# Approximate values from a learned model for possibly hypothetical materials

Formula & Symmetry & Method & Product of resistivity and mean free path [×10⁻¹⁶ Ω m²] \\
\hline
FeCo$_6$Os & P$\bar{6}$m2, hexagonal & ML-r2SCAN & 9.8 \\
HfZnGa4 & Immm & ML-r2SCAN & 13.6 \\